According to ML-r2SCAN+rVV10, non-crystalline As-Ge-Te-Si (34 at.% Ge, 17 at.% Te and 10 at.% Si, balance As) (remark: a learned potential made the glass) has a Young's modulus of 40.5 GPa.
At the ML-r2SCAN+rVV10 level, non-crystalline titanium lithium oxide (Ti0.85Li0.15O1.775) (remark: a learned potential made the glass) shows a Young's modulus of 117 GPa.